Estimated by a model fitted to DFT

α-quartz SiO2 in P3221, extra Na atom between lattice sites and a vacancy on the O sublattice on neighbouring sites / estimated HSE06 (remark: shallow levels aren't counted) / transition level for 0/-1 relative to the VBM: 6.55 eV
SiC in P63mc, vacancy-assisted Ca on Si sites (with V_Si) carrying total charge +2, 4H / ML-estimated r2SCAN / migration barrier: 5.01 eV
diamond cubic Si in Fd-3m, one Na atom in an interstitial position and S occupying one Si site side by side / ML-predicted HSE06 / energy released by the reaction S_Si(0) + Na_i(+1) → S_Si–Na_i(+1): 0.68 eV
2H-WS2, complex of the W vacancy and a single Ni interstitial at nearest-neighbour separation / estimated HSE06 / association energy for v_W(-2) + Ni_i(0) → v_W–Ni_i(-2): 1.82 eV
ferroelectric orthorhombic HfO2, complex of tin at a hafnium site and a tungsten atom occupying a hafnium site / estimated HSE06 (remark: shallow levels aren't counted) / thermodynamic charge transition level (-5/-6) from the valence band: 5.62 eV
wurtzite BeO, extra H atom between lattice sites paired with one Si atom in place of a host Be atom at nearest-neighbour distance / estimated HSE06 / defect-pair binding energy for Si_Be(-2) + H_i(-1) → Si_Be–H_i(-3): 0.54 eV
hexagonal La2O3 in P-3m1, substitutional Li on the La site in the first coordination shell of C at a site normally held by La / estimated HSE06 (remark: shallow levels aren't counted) / transition level above valence band (+2/+1): 0.67 eV
tetragonal SrTiO3, one Zr atom in place of a host Sr atom and interstitial N side by side / ML-predicted HSE06 (remark: shallow levels aren't counted) / transition level for +5/+4 relative to the VBM: 0.87 eV